Machine-learning estimates for known or invented materials (not calculations):

At the ML-r2SCAN meta-GGA level, RhZr on amorphous SiO2 (remark: a learned potential made the glass) shows a work of adhesion Wad for rigid separation of 2.10 J/m². According to ML-r2SCAN meta-GGA, a HfV gate on SiO₂ (remark: a learned potential made the glass) has a work of adhesion Wad for rigid separation of 3.03 J/m². According to ML-r2SCAN meta-GGA, NaLiReTeO₆ in No. 164 has an αV/3 at room temperature of 18.3 ppm/K. At the ML-r2SCAN meta-GGA level, HfLaPd₂ in No. 63 shows a Drude plasma energy ħΩ_p of 3.60 eV. At the ML-r2SCAN meta-GGA level, a pair of B_Ir and Ir_B antisite defects in CeIr₂B₂ in No. 70 (charge: 0) shows a formation energy of a close antisite pair of 2.31 eV. At the ML-r²SCAN+rVV10 level, non-crystalline Co₀.₇₃N₀.₁₈H₀.₀₉ (2.344 g/cm3) (remark: a learned potential made the glass) shows a Young modulus of 185 GPa. At the ML-r²SCAN+rVV10 level, La₂SiO₅(1̄01) with an Ag(001) overlayer (remark: this method failed a lab check) shows a separation work of 0.73 J/m². At the ML-r²SCAN+rVV10 with HSE06 band edges level, a PdF₄(100)/ScTaO₄(010) junction shows a valence-band offset (PdF₄ minus ScTaO₄) of -0.86 eV. At the ML-r2SCAN meta-GGA level, non-crystalline Nb₀.₅B₀.₄₄C₀.₀₆ (remark: a learned potential made the glass; the modulus is about 15% above a fully relaxed glass's) shows a Young modulus of 256 GPa. According to ML-r²SCAN with HSE06 band edges, an O vacancy defect in NASICON-type BaZr₄(PO₄)₆ (optimal growth conditions for forming the defect) (remark: further charges may be stable) has a defect formation energy at mid-gap of 1.41 eV. At the ML-HSE06 + SOC level, the junction between AlSb₀.₃₇₅As₀.₆₂₅ and AlP₀.₄₃₇₅As₀.₅₆₂₅, (001) orientation, at the in-plane lattice constant of In₀.₂₅Al₀.₇₅As (remark: this method failed a lab check) shows a conduction-band offset (AlAs₀.₅₆₂₅P₀.₄₃₇₅ minus AlAs₀.₆₂₅Sb₀.₃₇₅) of -0.37 eV. According to ML-r²SCAN+rVV10, ZrC(110) with a Ca(001) overlayer (remark: this method failed a lab check) has a separation work of 2.53 J/m². At the ML-r2SCAN meta-GGA level, HfTl on amorphous Al2O3 with 2 O/nm² between them (remark: a learned potential made the glass; this method failed a lab check) shows an effective work function of 3.92 eV. According to ML-r²SCAN+rVV10 with HSE06 band edges, Ta(100) on top of ZnSe(110) (remark: this method failed a lab check) has a Schottky barrier to the conduction band of 0.60 eV. According to ML-r2SCAN meta-GGA, YLiS₂ in No. 156 has a total (electronic + ionic) dielectric constant of 11.0. According to ML-r2SCAN meta-GGA, a TaBa gate on HfSiO₄, interfacial oxygen 7 nm⁻² (remark: a learned potential made the glass; this method failed a lab check) has an effective work function of 3.53 eV. According to ML-r2SCAN meta-GGA, amorphous SiO₂/HfO₂ with a mixed-oxide dipole layer (50% P, 50% Zr) (remark: a learned potential made the glass; this method failed a lab check; the HfO2 is largely crystalline) has a threshold voltage shift of -0.293 V. At the ML-r2SCAN meta-GGA level, SrZnAs₂ in No. 63 shows a predicted VBM–CBM gap of 0.00 eV. According to ML-r2SCAN meta-GGA, SrGe₂As₂ in No. 105 has a B0 of 49.7 GPa. At the ML-r²SCAN+rVV10 level, AgPTe4 in P-1 shows an electron effective mass of 0.42 m0. According to ML-r2SCAN meta-GGA, Nb₂In₃Fe₈Co₁₂ in No. 187 has a formation energy per atom of 0.02 eV per atom. According to ML-r²SCAN and r²SCAN+rVV10, InGaS₃ in No. 1 has a total (electronic + ionic) dielectric constant of 9.7. At the ML-r2SCAN meta-GGA level, Ni alloyed with B (T = 700 K) shows a ΔG_seg at grain boundaries of -1.60 eV. At the ML-r2SCAN meta-GGA level, Co4Bi in R-3m shows a modulus of rigidity (G) of 25.9 GPa. According to ML-r2SCAN meta-GGA, AgCuAsO₆ in No. 163 has a B0 of 139 GPa. At the ML model of a learned potential level, non-crystalline Mg₀.₇₅Si₀.₁₈Ti₀.₀₇O₁.₂₅ shows a dens. of 2.96 g/cm³. At the ML-r²SCAN+rVV10 level, ZnGaSbTe in No. 160 shows a modulus of rigidity (G) of 29.9 GPa. According to ML-r2SCAN meta-GGA, a neutral S vacancy defect in Na₄Hf₃S₈ in No. 166 (S-rich) has an E_f of 4.22 eV. At the ML-r2SCAN meta-GGA level, non-crystalline Zn₀.₆₁Al₀.₂₄Pb₀.₁₅O₁.₁₂ (remark: a learned potential made the glass) shows a dielectric constant κ (static) of 13.0. At the ML-r²SCAN+rVV10 level, Ca₃C₁₆F₂ in No. 166 shows a modulus of rigidity (G) of 94 GPa. According to ML-r2SCAN meta-GGA, Co(OCSb)₂ in No. 12 has a formation energy per atom of -0.42 eV per atom. According to ML-r²SCAN+rVV10, a BaAg₅(112̄1)/CuBS₂(101) stack (remark: this method failed a lab check) has an ideal work of separation (W_sep) of 1.35 J/m².